a-Sn$_{0.25}$Si$_{0.34}$Te$_{0.13}$Se$_{0.28}$
functional: ML-r2SCAN+rVV10
remark: a learned potential made the glass
energy of formation ΔE$_f$: -0.11 eV atom⁻¹